Surrogate-model predictions for real and hypothetical materials (not simulated directly):

| Formula | Symmetry | Case | Functional | Remark | Result |
|---|---|---|---|---|---|
| In1 La3 O6 | Cmc2$_{1}$, #36 | point defect $\mathrm{Ga_{In}}$ | ML-HSE06 | further charges may be stable | (+/0) defect level above the top of the valence band 0.67 eV |
| β-Al1.5In0.25Ga0.25O3/β-AlIn0.5Ga0.5O3 on β-AlIn0.25Ga0.75O3(010) | - | - | an ML model of a dielectric-dependent hybrid + spin-orbit coupling | this method failed a lab check | valence band offset of the first layer with respect to the second layer -0.16 eV |
| monolayer α-In2Se3 (tetrahedral In down) on Pd(100) | - | - | ML-r2SCAN+rVV10 | - | unrelaxed W$_{sep}$ 1.85 J/m2 |
| NaCrSeS | R3m | - | ML-r2SCAN | - | hole effective mass m$_{h}$* 2.23 m0 |